Estimates, from a fitted model

# ML-estimated band gap [eV]; ML-estimated fusion temperature [kelvin]
Ag3RhCl6 = 1.99, 710
BaCa₂O₉Ti₃ = 3.39, 2000
Ca₁.₉₄Sr₀.₀₆TiO₄ = 3.89, 2100
Ge₀.₉₆Sn₀.₀₄S = 1.55, 850
B₂EuIO₄ = 2.69, 1300
BaNa₂Se₈Si₃ = 2.89, 970
Cd0.95Zn0.05Se = 1.76, 1500
Tl4BaCl6 = 3.71, 720
KO₁₀Sr₂Ta₃ = 3.79, 1900
CsTbSe₀.₂S₁.₈ = 3.33, 1800
LiZn₀.₈Cd₀.₂As = 1.20, 1300
Zr₀.₄Hf₀.₆Se₂ = 1.05, 1600
K₀.₉₄Na₀.₀₆ClO₄ = 7.99, 520
Bi₃Br₂LiO₄ = 2.96, 1000
S₄Sr₃ = 2.61, 1500
Al₀.₁₃In₀.₈₇P = 1.68, 1300